Compound  Theory  φ_Bn [eV]
Tl(0001) on Nb2O5(110) (B-type pentoxide structure)  ML-r2SCAN+rVV10 with HSE06 band edges  0.93